Approximate values: calculated results with some random noise added.

The valence band discontinuity ΔE_v (positive if higher in the film) for a TbPO₄(100)/AgGaTe₂(101) heterostructure (remark: 4f levels left out), according to approximate r2SCAN+rVV10 with HSE06 band edges, is about -3.39 eV.
For the valence band discontinuity ΔE_v (positive if higher in the film) of a CdAs₂O₆(101̄0)/InSe(0001) (P6̄m2) heterostructure, approximate r2SCAN+rVV10 with HSE06 band edges yields about -3.5 eV.
What does approximate r2SCAN+rVV10 with HSE06 band edges give for the valence band discontinuity ΔE_v (positive if higher in the film) of a rhombohedral MoS₂(0001)/rhombohedral InSe(0001) heterostructure? about 0.5 eV.
Approximate r2SCAN+rVV10 with HSE06 band edges valence band discontinuity ΔE_v (positive if higher in the film) for P-31m InSiTe3(0001) on P63/mmc MoTe2(0001): 0.26 eV.
[approximate r2SCAN+rVV10 with HSE06 band edges] The valence band discontinuity ΔE_v (positive if higher in the film) for Pn-3m SiC2N4(111) on P63/mmc WS2(0001) is -0.5 eV.
The approximate r2SCAN+rVV10 with HSE06 band edges functional places the valence band discontinuity ΔE_v (positive if higher in the film) for an AlInP₂(112) [zincblende (110)]/SnO₂(100) heterostructure at about 3.06 eV.
For a GeAsSe(001)/Cu₂ZnGeS₄(001) heterostructure, the valence band discontinuity ΔE_v (positive if higher in the film) expected from approximate r2SCAN+rVV10 with HSE06 band edges is -1.12 eV.
We consider Fm-3m Li2Se(111) on R-3m YOF(0001), for which the approximate r2SCAN+rVV10 with HSE06 band edges valence band discontinuity ΔE_v (positive if higher in the film) is about 3.08 eV.
